Surrogate-model predictions

Pt2Ge3 (001) (Pnma) on a titanium trialuminide (112) (I4/mmm) substrate
functional: ML-r2SCAN+rVV10
work of separation per unit area: 2.54 J/m2

P-6m2 LiPd(10-10) on P-4m2 AlInP2(001) [zincblende (100)]
functional: ML-r2SCAN+rVV10
remark: this method failed a lab check: work of separation
work of separation per unit area: 2.19 J/m2

titanium carbide (100) (Fm-3m) on a dizirconium silicide (001) (I4/mcm) substrate
functional: ML-r2SCAN+rVV10
work of separation per unit area: 3.8 J/m2

nickel arsenide (10-10) (P6_3/mmc) on an YNi2 (110) (Fd-3m) substrate
functional: ML-r2SCAN+rVV10
work of separation per unit area: 3.2 J/m2

trinickel diselenide (10-11) (R32) on a molybdenum ditelluride (001) (P2_1/m) substrate
functional: ML-r2SCAN+rVV10
work of separation per unit area: 0.47 J/m2

Immm V3B4(001) on Fm-3m LaSe(100)
functional: ML-r2SCAN+rVV10
work of separation per unit area: 2.08 J/m2

strontium oxide (100) (Fm-3m) on a strontium nitride bromide (10-11) (R-3m) substrate
functional: ML-r2SCAN+rVV10
work of separation per unit area: 0.33 J/m2

Fm-3m Rh(110) on P63mc ZnO(11-20)
functional: ML-r2SCAN+rVV10
remark: this method failed a lab check: work of separation
work of separation per unit area: 1.92 J/m2